At the ML model of a dielectric-dependent hybrid + SOC level, the β-Al0.75In0.5Ga0.75O3/β-AlGa0.75In0.25O3 heterojunction, (001) orientation, at the in-plane lattice constant of β-Ga2O3 (remark: this method failed a lab check) shows a conduction band offset ΔE_c (positive if lower in β-Al0.75In0.5Ga0.75O3) of 0.49 eV.
According to ML-HSE06 + SOC, the In0.0625Al0.625Ga0.3125As/In0.5Al0.5As0.6875P0.3125 heterojunction, (001) orientation, at the in-plane lattice constant of GaAs (remark: this method failed a lab check) has a valence band offset ΔE_v (positive if lower in In0.5Al0.5As0.6875P0.3125) of -0.03 eV.
According to ML-r²SCAN, quasi-harmonic to first order, N4Nd18O21 (#155) has a mean linear thermal expansion coefficient at room temperature from r2SCAN of 7.7 ppm/K.
According to ML-r²SCAN with HSE06's shift, amorphous Se-Sn (9 at.% Sn, balance Se) (remark: a learned potential made the glass; this method failed a lab check) has an estimated optical band gap (Tauc) of 1.36 eV.
At the ML-r²SCAN+rVV10 level, AlGeTe (2L) (remark: this method failed a lab check) shows a work of adhesion (W_ad) of 0.241 J m-2.
According to ML-r²SCAN+rVV10, Cd5LiP3Se (#73) (temperature: 300) has an isotope-pure κ_ph at room temperature, averaged over directions (BTE, r2SCAN) of 0.76 W/m·K.
At the ML-r²SCAN+rVV10 with HSE06 band edges level, the Cmm2 V2MoO8(100)/I-42d CuInS2(103) heterojunction shows a valence band offset ΔE_v (positive if lower in CuInS2) of -1.44 eV.
At the ML-r²SCAN level, Cs2HfO6Se(001) (#62) shows an ionization potential of 5.38 eV.
At the ML-r²SCAN level, Ag3As2O8Sc (#12) (at 300 K) shows a lattice thermal conductivity κ_pure of isotopically pure material of 1.02 W/m·K.
According to ML-r²SCAN, MgN9O14Sb4Sr6 (#2) has a total (electronic + ionic) dielectric constant of 13.6.
According to ML-r²SCAN with HSE06 band edges, an Al vacancy in ordered Ga0.5Al0.5Sb (#160) (in the growth that favours it most) (remark: further charges may be stable) has a formation energy with the Fermi level at midgap of 2.08 eV.
According to ML-r²SCAN, a pair of Zn_Ge and Ge_Zn antisite defects in CaGeO4Zn (#63) (charge: 0) has a formation energy of a pair of neighbouring anti-site defects of 2.02 eV.
According to ML-r²SCAN+rVV10, AsLaZn (#129) has a plasma energy ħω_p of 2.83 eV.
According to ML-DD-RSH-CAM, a Fe atom occupying a Ni lattice site in H10K4Ni3 (#64) (remark: further charges may be stable) has a transition level ε(+/0) measured from the VBM of 2.08 eV.
At the ML-r²SCAN+rVV10 level, CoGe4Li8Ni3(01-15) (#146) shows a vacuum work function of 3.19 eV.
According to ML-r²SCAN, Mo3Ni2Sc2Sn10 (#14) has a resistivity ρ at 300 K of 102 uOhm cm.